Machine-learning estimates, not calculations

With ML-predicted hybrid DFT (HSE06), we obtain for Cu in an interstitial position complexed with a Ni substitutional on Hf (Cu(i)–Ni(Hf)) in monoclinic hafnia (space group #14) an E_bind (energy released on pairing) for Ni(Hf)^{1+} + Cu(i)^{2+} → (Ni(Hf)–Cu(i))^{3+} of 0.53 eV.